Estimated by a model fitted to DFT

1. CoAl(110)/Os(10-11) interface: ML-r²SCAN+rVV10 work of separation (WoS) 5.2 J m-2
2. La(111) on Ga2O3(100) (β-gallia structure): ML-r²SCAN+rVV10 (remark: this method failed a lab check: a work of adhesion's change between two substrates) interfacial cleavage energy 1.5 J m-2
3. SrTl(110)/Pd<sub>20</sub>Te<sub>7</sub>(01-12) interface: ML-r²SCAN+rVV10 work of separation (WoS) 2.2 J m-2
4. film of Sc(0001) on TiSi(210): ML-r²SCAN+rVV10 (remark: this method has passed no lab check, and failed one on pairs that react) interfacial cleavage energy 3 J m-2
5. HoTe(100)/ScPO<sub>4</sub>(110) interface: ML-r²SCAN+rVV10 (remark: this method failed a lab check: work of separation) work of separation (WoS) 0.7 J m-2
6. TiB<sub>2</sub>(0001)/TiSi<sub>2</sub>(001) [Fddd] interface: ML-r²SCAN+rVV10 work of separation (WoS) 4.7 J m-2
7. LuMg(110)/Nb<sub>5</sub>Te<sub>4</sub>(110) interface: ML-r²SCAN+rVV10 work of separation (WoS) 1.6 J m-2
8. P21/m ZrTe3(10-1) on Pm-3m LaCd(110): ML-r²SCAN+rVV10 work of separation (WoS) 2 J m-2
9. SrHCl(001)/cubic SrZrO<sub>3</sub>(100) interface: ML-r²SCAN+rVV10 work of separation (WoS) 0.8 J m-2
10. P63/mmc CuS(0001) on Fd-3m C(111): ML-r²SCAN+rVV10 (remark: this method failed a lab check: work of separation) work of separation (WoS) 2.7 J m-2
11. Fm-3m TaC(100) on P4/nmm ThOS(001): ML-r²SCAN+rVV10 (remark: this method failed a lab check: work of separation) work of separation (WoS) 0.8 J m-2
12. Y<sub>2</sub>Ti<sub>2</sub>O<sub>7</sub>(110)/cubic CuI(110) interface: ML-r²SCAN+rVV10 work of separation (WoS) 0.4 J m-2
13. Si(110)/Rb<sub>2</sub>PtS<sub>2</sub>(013) interface: ML-r²SCAN+rVV10 work of separation (WoS) 1 J m-2
14. PtSn<sub>2</sub>(110)/TiSe<sub>2</sub>(0001) interface: ML-r²SCAN+rVV10 work of separation (WoS) 0.5 J m-2
15. Rh<sub>2</sub>P(111)/RaF<sub>2</sub>(111) interface: ML-r²SCAN+rVV10 (remark: this method failed a lab check: work of separation) work of separation (WoS) 1.1 J m-2
16. HfSe<sub>3</sub>(001)/Cu<sub>2</sub>WS<sub>4</sub>(001) interface: ML-r²SCAN+rVV10 work of separation (WoS) 0.2 J m-2
17. YSb(100)/MgSiAs<sub>2</sub>(101) interface: ML-r²SCAN+rVV10 (remark: this method failed a lab check: work of separation) work of separation (WoS) 0.8 J m-2
18. SrSnO<sub>3</sub>(001)/RbLuO<sub>2</sub>(0001) interface: ML-r²SCAN+rVV10 work of separation (WoS) 0.6 J m-2
19. P63/mmc Ru(10-10) on R3m RbIO3(11-20): ML-r²SCAN+rVV10 (remark: this method failed a lab check: work of separation) work of separation (WoS) 1.2 J m-2
20. Hf<sub>2</sub>Si(001)/PmPo(100) interface: ML-r²SCAN+rVV10 work of separation (WoS) 2.3 J m-2
21. LiGa(111)/AlP(110) interface: ML-r²SCAN+rVV10 (remark: this method failed a lab check: work of separation) work of separation (WoS) 0.9 J m-2
22. Pm-3m ErMg(111) on Cmcm NiB(010): ML-r²SCAN+rVV10 work of separation (WoS) 3 J m-2
23. film of Mg(0001) on MgO(110): ML-r²SCAN+rVV10 (remark: this method failed a lab check: a work of adhesion's change between two substrates) interfacial cleavage energy 1.5 J m-2
24. film of Pd(111) on NaCl(110): ML-r²SCAN+rVV10 (remark: this method failed a lab check: a work of adhesion's change between two substrates) interfacial cleavage energy 0.7 J m-2